crystal; functional; shortest distance across [Å]
fcc Au (100)/tetragonal AuI (001); ML-r2SCAN+rVV10; 3.11
orthorhombic BaTiO3 (100)/monoclinic Sr2Ru3O10 (110); ML-r2SCAN+rVV10; 1.89
hexagonal Ti5Si3 (0001)/pyrite-type PdSb2 (111); ML-r2SCAN+rVV10; 2.50
Pm-3m MgAu(110) on P-4m2 InGaP2(100) [zincblende (110)]; ML-r2SCAN+rVV10; 2.51